Estimated by a model fitted to DFT

At the ML-predicted r2SCAN+rVV10 level, P63/mmc Nd(0001) on I4/mmm TiAl3(001) shows a work of separation of 2.7 J/m².